Estimates, from a fitted model

Columns: ML-estimated lattice constant [Å]; ML-estimated Young's modulus [GPa]
CeZn2Pt4 [I4/mmm] | 5.623 145
Dy4CoGa12 [No. 229] | 8.18 137
LiZnB3H12 [No. 146] | 8.90 16.9
Ce(SiF)2 [P4/nmm] | 4.123 103
YV6Si6 [No. 191] | 5.386 286
Sc2Ti [No. 139] | 3.265 84
Ca2AsCl [R-3m] | 4.346 61
Y4HRu [No. 216] | 11.45 79